{"compound": "K2PbTe2", "space_group": "Cmc2_1, no. 36", "method": "ML-HSE", "high-frequency dielectric constant": 6.3}
{"compound": "Ge0.375Si0.625/ZnTe0.4375S0.5625, pseudomorphic on Ge(110)", "method": "ML-HSE06 with spin–orbit coupling", "remark": "this method failed a lab check", "E_v(Si0.625Ge0.375) - E_v(ZnS0.5625Te0.4375) [eV]": 0.8}